Surrogate-model predictions

estimated r²SCAN+rVV10 predicts that Fd-3m PrPt2(100) on R-3m Ba2NF(10-14) (remark: this method failed a lab check: work of separation) has a work per unit area to separate the interface into two free surfaces of 1.78 J/m^2.